According to ML-r2SCAN, amorphous Si55La26Al19 oxide (remark: a learned potential made the glass) has a formation energy E<sub>f</sub> of -3.2 eV/atom.
According to ML-r2SCAN, Ni<sub>4</sub>Si<sub>3</sub> (I4/m) has an estimated E<sub>gap</sub> of 0.0 eV.